Machine-learning estimates, not calculations

[estimated HSE06] fluorite CeO2, La_Ce-N_i pair (remark: shallow levels aren't counted): position of the +4/+2 level above the VBM = 1.03 eV
[ML-HSE06] 3C-SiC, chlorine in place of one carbon atom next to substitutional iodine on the silicon sublattice (remark: shallow levels aren't counted): transition level for +2/+1 relative to the VBM = 1.62 eV